Surrogate-model predictions

Crystal  Space group  Case  Method  Association energy for Fermi energy at mid-gap (positive means attraction) [eV]
monoclinic hafnium(IV) oxide  #14  Cu-Cu pair (Cu_i–Cu_i)  ML-predicted HSE  0.14